These calculated values have been blurred a little, so none is exact

1. hexagonal La2O3 (space group P-3m1), Zr on the La sublattice and a single N atom replacing O on neighbouring sites: approximate HSE06 (remark: the host may rearrange around N_O–Zr_La(+5); N_O–Zr_La(+5) may not be converged; N_O(+4) may not be converged) fixed-charge binding energy (q = +5) 0.54 eV
2. wurtzite BeO, O vacancy and the Be vacancy side by side: approximate HSE06 (remark: v_Be–v_O(-4) is lower with its parts further apart; v_Be–v_O(-4) may not be converged) association energy for v_Be(-2) + v_O(-2) → v_Be–v_O(-4) -1.78 eV
3. beta-Ga2O3 (space group C2/m), Zn_Ga-Ga_i complex: approximate HSE06 energy lowering upon pairing, Zn_Ga(-1) + Ga_i(+3) → Zn_Ga–Ga_i(+2) 2.45 eV
4. c-Si, one Sb atom in place of a host Si atom with substitutional Ge on the Si site as its nearest neighbour: approximate HSE06 binding energy with pair and constituents neutral 0.11 eV
5. α-GaN, vacancy on the N sublattice in the first coordination shell of the In-on-Ga substitution: approximate HSE06 binding energy (positive if they attract) (In_Ga(0) + v_N(+3) → In_Ga–v_N(+3)) 0.2 eV
6. bixbyite In2O3, Ge_In substitutional defect adjacent to one F atom in place of a host O atom: approximate HSE06 association energy for F_O(+1) + Ge_In(+1) → F_O–Ge_In(+2) -0.18 eV
7. tetragonal SrTiO3, Nb on the Ti site next to a V_Ti vacancy: approximate HSE06 (remark: sensitive to the host's soft mode; the perfect host can distort, which the reference lacks; the host may rearrange around Nb_Ti–v_Ti(0); Nb_Ti–v_Ti can rearrange into a lower defect; the host may rearrange around v_Ti(0); v_Ti can rearrange into a lower defect) E_B (neutral) 2.19 eV
8. cuprite Cu2O, nearest-neighbor pair of a Na_Cu substitution and a Cl atom occupying an O site: approximate HSE06 binding energy at E_F = mid-gap 0.35 eV
9. monoclinic ZrO2, La on the Zr sublattice and substitutional Y on the Zr site side by side: approximate HSE06 equilibrium binding energy at the conduction band's bottom -0.11 eV
10. 4H-SiC, interstitial H next to interstitial N: approximate HSE06 (remark: N_i can rearrange into a lower defect) binding energy evaluated at the conduction band's bottom 0.65 eV
11. wurtzite AlN, Li_Al-Y_Al complex: approximate HSE06 fixed-charge binding energy for Li_Al(-1) + Y_Al(0) → Li_Al–Y_Al(-1) 0.51 eV
12. α-Al2O3, fluorine substituting for oxygen paired with a hydrogen interstitial: approximate HSE06 binding energy (positive if they attract) (F_O(+1) + H_i(-1) → F_O–H_i(0)) 0.98 eV
13. InGaZnO4 (space group P2/m), N substituting for O as a nearest neighbour of Mg at a site normally held by Zn, an ordered alloy: approximate HSE06 (remark: Mg_Zn–N_O(+4) has rearranged away from the named sites; Mg_Zn–N_O(+4) may not be converged; N_O(+4) may not be converged) fixed-charge binding energy (q = +4) -0.65 eV
14. α-quartz SiO2 (space group P3221), H at an interstitial site in the first coordination shell of substitutional As on the Si site: approximate HSE06 binding energy with pair and constituents neutral 4.27 eV
15. zincite (ZnO), S_O substitution beside Cu in place of one Zn atom: approximate HSE06 (remark: Cu_Zn–S_O can rearrange into a lower defect) energy lowering upon pairing, Cu_Zn(0) + S_O(0) → Cu_Zn–S_O(0) -0.21 eV
16. HfZrO4 (space group Pc), Si substituting for Hf next to a vacancy on the Zr site, an ordered alloy: approximate HSE06 (remark: Si_Hf–v_Zr(0) can rearrange into a lower defect; the host may rearrange around Si_Hf–v_Zr(0); Si_Hf–v_Zr can rearrange into a lower defect; v_Zr(0) can rearrange into a lower defect; the host may rearrange around v_Zr(0); v_Zr can rearrange into a lower defect) binding energy, neutral complex from neutral partners 0.58 eV
17. h-BN (space group P63/mmc), complex of Be substituting for B and a H_i interstitial: approximate HSE06 energy gain upon Be_B(-1) + H_i(-1) → Be_B–H_i(-2) -0.35 eV
18. rutile SnO2 (space group P42/mnm), Ga replacing a Sn atom next to Nb on the Sn site: approximate HSE06 binding energy of the complex formed via Ga_Sn(-1) + Nb_Sn(+1) → Ga_Sn–Nb_Sn(0) 0.94 eV
19. zinc-blende ZnTe, Al replacing a Zn atom next to a P atom occupying a Te site: approximate HSE06 neutral complex dissociation energy 2.48 eV
20. beta-Si3N4, Hf on Si's site next to interstitial O: approximate HSE06 (remark: the host may rearrange around O_i(-2)) binding energy (positive if they attract) (Hf_Si(0) + O_i(-2) → Hf_Si–O_i(-2)) 1.14 eV
21. CuAu-I ordered InGaAs2, Si occupying one Ga site directly beside the Ga monovacancy, an ordered alloy: approximate HSE06 (remark: Si_Ga–v_Ga(-2) can rearrange into a lower defect; Si_Ga–v_Ga can rearrange into a lower defect; v_Ga can rearrange into a lower defect) complex binding energy with E_F at the conduction band's bottom 0.88 eV
22. m-HfO2, O interstitial beside a S atom occupying an O site: approximate HSE06 (remark: S_O–O_i(+4) has rearranged away from the named sites) energy lowering upon pairing, S_O(+4) + O_i(0) → S_O–O_i(+4) 3.59 eV
23. ZB GaAs, nearest-neighbour configuration of the Si_Ga substitutional defect and the O_As substitutional defect: approximate HSE06 (remark: the host may rearrange around O_As(-1)) association energy for O_As(-1) + Si_Ga(+1) → O_As–Si_Ga(0) 0.97 eV
24. anatase TiO2, vacancy of Ti next to interstitial H: approximate HSE06 (remark: the host may rearrange around v_Ti–H_i(+1); the host may rearrange around v_Ti(0)) binding energy of the complex formed via v_Ti(0) + H_i(+1) → v_Ti–H_i(+1) 1.13 eV
25. diamond, one P atom in place of a host C atom with one Al atom in place of a host C atom as its nearest neighbour: approximate HSE06 binding energy, neutral complex from neutral partners 2.81 eV
26. quartz-type GeO2, Hf on Ge's site next to interstitial H: approximate HSE06 binding energy, neutral complex from neutral partners 0.27 eV
27. Si2N2O (space group Cmc21), P at a site normally held by Si paired with P at a site normally held by Si at nearest-neighbour distance: approximate HSE06 energy released by the reaction P_Si(+1) + P_Si(+1) → P_Si–P_Si(+2) -0.81 eV